Estimates, from a fitted model

# ML-estimated thermal expansion coefficient [10⁻⁶/K]
Ba4SiN4 is 14.2
CaAsH3S5 is 20.8
NbSrN3 is 9.9
Sn0.87Fe0.13O2 is 5.0
Er6Si2B is 10.8
Sc7FeO12 is 8.2
CdCeKSe3 is 16.5
HfC0.235Sn0.705 is 9.4
Mg9YN7 is 11.1
SI4 is 36.8
Hf0.85Zr0.15Ge is 9.6
CsGdW2O8 is 12.1
Al2Bi2K2O7 is 14.1
In6SiSe10 is 11.6
KZr2C2 is 10.8